BaAs2O4 (No. 5); ML-r²SCAN and r²SCAN+rVV10; electronic dielectric constant: 3.26
Pd(O2)Cl2 (No. 2); ML-DFT-HSE06; electronic dielectric constant: 4.62
Ca6NbVSb4O16 (No. 46); ML-DFT-HSE06; electronic dielectric constant: 4.48
La14Zr7Be3S14N16 (P31c); ML-DFT-r2SCAN; electronic dielectric constant: 7.47
Tl2Se3 (thallium(III) selenide) (No. 109); ML-r²SCAN and r²SCAN+rVV10; electronic dielectric constant: 9.2
Rb2Zn3H8 (No. 174); ML-DFT-r2SCAN; ε∞ (r2SCAN): 3.05
KNaLu2Pb2O8 (No. 14); ML-DFT-HSE06; electronic dielectric constant: 3.83
Gd2Si3O9 (No. 176); ML-r²SCAN0; electronic dielectric constant: 2.68
Pb2PdCl6 (P21/c); ML-r²SCAN and r²SCAN+rVV10; electronic dielectric constant: 4.96
La3Ga3Al2SnO14 (No. 150); ML-HSE06, on the structure from r²SCANh; high-frequency dielectric constant (HSE06): 3.45
AcAsS (No. 11); ML-DFT-r2SCAN; electronic dielectric constant: 10.4
Li4Ca5Ag6Ge5Se20 (No. 156); ML-r²SCANh; electronic dielectric constant: 5.86
Mg2Y2Se3S2 (No. 164); ML-DFT-r2SCAN; ε∞ (r2SCAN): 5.77
SrIrO2(O2) (No. 2); ML-r²SCAN and HSE06; electronic dielectric constant: 4.93
Sr3Hf2O7 (No. 1); ML-DFT-r2SCAN; ε∞ (r2SCAN): 3.87
Hf4TiTeO12 (No. 121); ML-DFT-r2SCAN; electronic dielectric constant: 5.03